## monolayer PtTe2 in contact with TaC(100)
ML-r²SCAN+rVV10 results
rigid work of separation: 0.96 J/m^2

## Ba2Sc2O5 (Ima2), Ba migration by the vacancy mechanism, charge: 2, path: the easiest
ML-HSE06 on a learned potential's paths results
Em: 1.60 eV